Properties predicted by machine learning for possibly hypothetical materials

## trigonal ScAlTeO6 in P-31c, Be at the Al position (Be_Al), in the growth regime where the defect forms most readily
ML-r²SCAN with HSE06 band edges results
remark: further charges may be stable
formation energy ΔEf with the Fermi level at the center of the bandgap: 1.0 eV

## orthorhombic Cs2Li2GeO4 in Ibam, Na at the Li position (Na_Li), in the growth regime where the defect forms most readily
ML-r²SCAN with HSE06 band edges results
remark: further charges may be stable
formation energy ΔEf with the Fermi level at the center of the bandgap: 0.2 eV

## monoclinic Zn2CdCuW4O16 in P21, Fe at the Cu position (Fe_Cu), in the growth regime where the defect forms most readily
ML-r²SCAN with HSE06 band edges results
remark: further charges may be stable
formation energy ΔEf with the Fermi level at the center of the bandgap: 0.1 eV

## monoclinic Cu9Ge5Se2S12 in P21/c, interstitial H (H_i), in the growth regime where the defect forms most readily
ML-r²SCAN with HSE06 band edges results
remark: further charges may be stable
formation energy ΔEf with the Fermi level at the center of the bandgap: 1.5 eV

## MgHgCd2Te4 in I-42m, Cd on Hg's site, in the growth that favours it most
ML-r²SCAN+rVV10 with HSE06 band edges results
remark: further charges may be stable
formation energy ΔEf with the Fermi level at the center of the bandgap: 0.0 eV

## orthorhombic Ag3PSe4 in Pmn21, As at the Se position (As_Se), in the growth regime where the defect forms most readily
ML-r²SCAN with HSE06 band edges results
remark: further charges may be stable
formation energy ΔEf with the Fermi level at the center of the bandgap: 1.1 eV

## cubic NiSi64 in P-43m, interstitial Cu (Cu_i)
an ML model of the study of a defect (r²SCAN, against HSE06's band edges) results
remark: further charges may be stable
E_form (mid-gap Fermi level, growth conditions favoring the defect): 1.3 eV

## monoclinic ordered Ga0.5In0.5F2 in C2/c, interstitial H (H_i), in the growth regime where the defect forms most readily
ML-r²SCAN with HSE06 band edges results
remark: further charges may be stable
formation energy ΔEf with the Fermi level at the center of the bandgap: 1.4 eV

## Ga4SnO7 in Pmn21, interstitial P, in the growth that favours it most
ML-r²SCAN with HSE06 band edges results
remark: further charges may be stable
formation energy ΔEf with the Fermi level at the center of the bandgap: 3.2 eV

## tetragonal BGaP2 in I-42d, Si at the P position (Si_P), in the growth regime where the defect forms most readily
ML-r²SCAN with HSE06 band edges results
remark: further charges may be stable
formation energy ΔEf with the Fermi level at the center of the bandgap: 1.0 eV

## rhombohedral ordered InAs0.5P0.5 in R3m, Cd at the In position (Cd_In), in the growth regime where the defect forms most readily
ML-r²SCAN+rVV10 with HSE06 band edges results
remark: further charges may be stable
formation energy ΔEf with the Fermi level at the center of the bandgap: 0.5 eV

## Pb2ThO4 in R-3m, Te on O's site, in the growth that favours it most
ML-r²SCAN with HSE06 band edges results
remark: further charges may be stable
formation energy ΔEf with the Fermi level at the center of the bandgap: 2.4 eV

## tetragonal ordered BeTe0.5Se0.5 in I-42d, Be self-interstitial (Be_i), in the growth regime where the defect forms most readily
ML-r²SCAN with HSE06 band edges results
remark: further charges may be stable
formation energy ΔEf with the Fermi level at the center of the bandgap: 3.4 eV

## MgGeP2 in I-42d, Li on Mg's site, in the growth that favours it most
ML-r²SCAN with HSE06 band edges results
remark: further charges may be stable
formation energy ΔEf with the Fermi level at the center of the bandgap: 0.6 eV

## Rb4ThMo4O16 in C2/c, Ga on Rb's site, in the growth that favours it most
ML-r²SCAN with HSE06 band edges results
remark: further charges may be stable
formation energy ΔEf with the Fermi level at the center of the bandgap: 1.3 eV

## tetragonal ordered In0.5Al0.5Sb in I-42d, interstitial H (H_i), in the growth regime where the defect forms most readily
ML-r²SCAN+rVV10 with HSE06 band edges results
remark: further charges may be stable
formation energy ΔEf with the Fermi level at the center of the bandgap: 1.8 eV